Values estimated by a neural network.

Crystal, Space group, Method, Remark, top zone-centre optical mode [cm^-1]
CaGeSO₆, "P312, no. 149", ML-r²SCAN, without LO-TO splitting, 866
CsLaW₂SeO₁₀, "I4̄m2, no. 119", ML-r²SCAN, without LO-TO splitting, 982
MnV₂FeF₁₃, "R3̄, no. 148", ML-r2SCAN+U, without LO-TO splitting, 655
Pd₂ON₂, "P1, no. 1", ML-r²SCAN, without LO-TO splitting, 1834
Mg₃CuSi₂Ni₂Ag₄S₁₂, "Pmn2₁, no. 31", ML-r²SCAN, without LO-TO splitting, 515
Ho₂IrO₄F, "Pbcm, no. 57", ML-r²SCAN, without LO-TO splitting, 720
SrSn₂Te₃, "Immm, no. 71", ML-r2SCAN+rVV10, without LO-TO splitting, 140
CuAlTe₂, "Cmm2, no. 35", ML-r2SCAN+rVV10, without LO-TO splitting, 335
NaV3O8, P21/m, ML-r²SCAN, without LO-TO splitting, 1064
Cs(TeO₃)Br, "P2₁/c, no. 14", ML-r2SCAN+rVV10, without LO-TO splitting, 849
CaMgSiS₄, "Pnma, no. 62", ML-r2SCAN+rVV10, without LO-TO splitting, 566
LaSiSeS₃, "R3̄m, no. 166", ML-HSE06+D3, without LO-TO splitting, 597
Be₅SnTe₄IrSe₂, "P4₂/nnm, no. 134", ML-r2SCAN+rVV10, without LO-TO splitting, 577
LiPb₂InS₄, "Pba2, no. 32", ML-r²SCAN, without LO-TO splitting, 358
AgNb3O8, Cm, ML-PBEsol+U, without LO-TO splitting, 937
Al₂ScSbO₆, "P2₁/c, no. 14", ML-r²SCAN, without LO-TO splitting, 842